ML estimates for possibly hypothetical materials (not simulated directly).

We ran ML-HSE06 on KScPuBr6 (space group P-31c) and found that its estimated band gap is 1.01 eV.

When NaCuGe (space group Pnma, no. 62) is calculated with ML-r2SCAN, the shear modulus is 25.3 GPa.

We ran ML-r2SCAN on amorphous B50Au50 (remark: a learned potential made the glass) and found that its density is 11.41 g/cm³.

We ran ML-r2SCAN on a-Zr-La-Mg (32 at.% La and 17 at.% Mg, balance Zr) (remark: a learned potential made the glass; the modulus is about 15% above a fully relaxed glass's) and found that its Young's modulus is 41.0 GPa.